Properties predicted by machine learning

compound, space group, case, theory, tensile surface stress averaged over directions [N/m]
lanthanum pentaphosphide, P2_1/m, (010) surface, ML-DFT-r2SCAN, 0.4
Pu2O2Se, P-3m1, (02-21) surface, ML-DFT-r2SCAN, 1.1